{"formula": "Na2Ge2O5", "sg": "Pbca", "xc": "ML-r²SCAN", "vibrational Helmholtz energy A_vib at 50 K [meV per atom]": 68.3}
{"formula": "BaB4O7", "sg": "Pmn21", "xc": "ML-r²SCAN", "vibrational Helmholtz energy A_vib at 50 K [meV per atom]": 117.7}
{"formula": "Ba4As2O3F8", "sg": "P-1", "xc": "ML-r²SCAN", "vibrational Helmholtz energy A_vib at 50 K [meV per atom]": 42.7}
{"formula": "Mg₃Cd₃Sn₃Pt₃Se₄S₈", "sg": "C2/c, monoclinic", "xc": "ML-r2SCAN+rVV10", "vibrational Helmholtz energy A_vib at 50 K [meV per atom]": 32.0}
{"formula": "BaNb3Tl3Cl20", "sg": "P63mc", "xc": "ML-r2SCAN+rVV10", "vibrational Helmholtz energy A_vib at 50 K [meV per atom]": 26.8}
{"formula": "alpha-Bi₄(P₂Se₆)₃", "xc": "ML-r2SCAN+rVV10", "vibrational Helmholtz energy A_vib at 50 K [meV per atom]": 30.0}
{"formula": "Cu₃O₂Cl₂", "sg": "P2₁/c, monoclinic", "xc": "ML-r²SCAN", "vibrational Helmholtz energy A_vib at 50 K [meV per atom]": 48.0}
{"formula": "ZrZn₄Ag", "sg": "P4₂/mmc, tetragonal", "xc": "ML-r²SCAN", "vibrational Helmholtz energy A_vib at 50 K [meV per atom]": 24.8}
{"formula": "LaSi₂", "sg": "C2/m, monoclinic", "xc": "ML-r²SCAN", "vibrational Helmholtz energy A_vib at 50 K [meV per atom]": 39.2}
{"formula": "Sr₈Ca₁₂Zn₃Cu₂O₂₅", "sg": "P1, triclinic", "xc": "ML-r²SCAN", "vibrational Helmholtz energy A_vib at 50 K [meV per atom]": 50.2}
{"formula": "LuMoPd₄", "sg": "C2/c, monoclinic", "xc": "ML-r2SCAN+U", "vibrational Helmholtz energy A_vib at 50 K [meV per atom]": 24.3}
{"formula": "Na₂O", "sg": "Fm3̄m, cubic", "xc": "ML-r2SCAN+rVV10", "vibrational Helmholtz energy A_vib at 50 K [meV per atom]": 45.9}